compound & symmetry & system & functional & remark & result \\
\hline
monoclinic Al(IO₃)₃ & Cc & - & ML-r²SCAN & - & static dielectric constant ε0 10 \\
Ge₀.₅₆Sb₀.₁₈Te₀.₁₃Se₀.₁₃ glass & - & - & ML-r²SCAN & a learned potential made the glass & DC dielectric constant 28 \\
amorphous Mg43Nb30Ge27 oxide & - & - & ML-r²SCAN & a learned potential made the glass & formation energy -2.6 eV per atom \\
hexagonal Mo₄SnC₃ & P6₃/mmc & - & ML-r²SCAN & - & formation enthalpy 0.0 eV per atom \\
trigonal TbInF₄ & P3m1 & - & ML-HSE & 4f levels left out & predicted bandgap 3.3 eV \\
hexagonal MgSb₂Te₂S₂ & P6₃mc & - & ML-HSE & - & predicted bandgap 1.0 eV \\
Mn4BeCo3B5 & P4/mbm & Co migration by the interstitial mechanism, path: the easiest & ML-r²SCAN on a learned potential's paths & - & diffusion barrier 0.7 eV \\
orthorhombic HfIn₂ & Imma & - & ML-r²SCAN & - & predicted bandgap 0.0 eV \\